# Properties predicted by machine learning for real and hypothetical materials (not calculations)

Calculations on MgBeGe2Se4 (Pnna) with ML-r²SCAN + spin-orbit coupling yield a SOC-induced valence-band spin splitting of 0.00 meV. Calculations on Sc4AsS3 (I4/mmm) with ML-r²SCAN yield a Drude plasma energy (maximum over directions) of 5.69 eV. Calculations on Tl2GdS3 (C2/m) with ML-r²SCAN yield a volumetric mass density of 6.77 g/cm3. Calculations on a monoclinic MgWO4(110)/hexagonal CaAgAs(10-10) junction with ML-r²SCAN+rVV10 yield a potential step due to the interface dipole of 0.97 eV. With ML-r²SCAN, we obtain for a neutral C vacancy in Cr2GaC (P63/mmc) (C-rich) a change in total magnetization of 1.52 μB. Calculations on Ca2MgSnTe4 (R-3m) with ML-r²SCAN+rVV10 shifted to the HSE06 gap yield a Δn at 589 nm of 0.125. Calculations on Nd3GaO6 (Cmc2_1) with ML-r²SCAN yield a TD of 395 K. With ML-r²SCAN+U+rVV10, we obtain for Zr4H6NiO6 (P212121) a largest sphere-integrated spin magnetic moment of 1.57 μB.